| Crystal | Theory | Remark | Electron barrier [eV] |
|---|---|---|---|
| YCo3/c-BN (110) contact | ML-r2SCAN with HSE06 band edges | this method failed a lab check | 2.58 |
| LaRh3/Ge (100) contact | ML-r2SCAN with HSE06 band edges | this method failed a lab check | 0.52 |